# Values estimated by a neural network for possibly hypothetical materials

Zn4Li3SbS8 (space group #81), (110) facet, from the bulk band edges | ML-HSE06 | ionization potential: 6.54 eV
LuLa3O6 (space group #14), (011) facet, from the bulk band edges | ML-HSE06 | ionization potential: 5.06 eV
Sn2Ba3O7 (space group #14), (001) facet, from the bulk band edges | ML-r²SCAN | ionization potential: 4.44 eV
vonsenite (Fe3O5B), (100) facet, from the bulk band edges | ML-r²SCAN+U | ionization potential: 4.91 eV
CsMgCl3·6H2O (space group #15), (42-1) facet, from the bulk band edges | ML-r²SCAN | ionization potential: 7.25 eV
SnAl2CdAs4 (space group #121), (001) facet, from the bulk band edges | ML-HSE06 | ionization potential: 5.30 eV
CrInO3 (space group P63/mmc), (10-11) surface, from the bulk band edges | ML-r²SCAN+U | ionization potential: 4.95 eV
C18H32N4O4 (space group P-1), (001) surface, from the bulk band edges | ML-HSE06 | ionization potential: 5.94 eV
CrSiTeO6 (space group #149), (0001) facet, from the bulk band edges | ML-r²SCAN | ionization potential: 6.59 eV
CsGe2SiP3 (space group #12), (010) facet, from the bulk band edges | ML-r²SCAN | ionization potential: 3.97 eV
CuMg2GaSe4 (space group I-42m), (102) surface, from the bulk band edges | ML-r²SCAN+rVV10 | ionization potential: 5.42 eV
Li5VO5 (space group Pbcm), (010) surface, from the bulk band edges | ML-r²SCAN | ionization potential: 5.41 eV
Ca2SrSi2O7 (space group #63), (110) facet, from the bulk band edges | ML-HSE06 | ionization potential: 6.72 eV
bismuth pyrotitanate (Bi2Ti2O7) (space group #76), (001) facet, from the bulk band edges | ML-HSE06 | ionization potential: 6.16 eV
SnLa4O7 (space group #31), (110) facet, from the bulk band edges | ML-r²SCAN | ionization potential: 4.07 eV
scandium pyrosilicate (Sc2Si2O7) (space group #12), (131) facet, from the bulk band edges | ML-r²SCAN | ionization potential: 7.81 eV
ordered ZnSnSb1.5P0.5 (space group #5), (201) facet, from the bulk band edges | ML-HSE06 | ionization potential: 4.73 eV
CaGe2O5 (space group #15), (100) facet, from the bulk band edges | ML-r²SCAN | ionization potential: 7.23 eV
nickel(II) stannate (NiSnO3) (space group #11), (11-1) facet, from the bulk band edges | ML-r²SCAN+U | ionization potential: 6.87 eV
C11H13N5 (space group #15), (100) facet, from the bulk band edges | ML-HSE06 | ionization potential: 5.53 eV
InBiO4·H2O (space group P-1), (011) surface, from the bulk band edges | ML-HSE06 | ionization potential: 7.52 eV
CoY3O6 (space group #36), (110) facet, from the bulk band edges | ML-r²SCAN | ionization potential: 4.83 eV
BaGe2S5 (space group #56), (110) facet, from the bulk band edges | ML-HSE06 | ionization potential: 6.73 eV
Bi2Ge4Se7 (space group Cm), (010) surface, from the bulk band edges | ML-HSE06 | ionization potential: 4.95 eV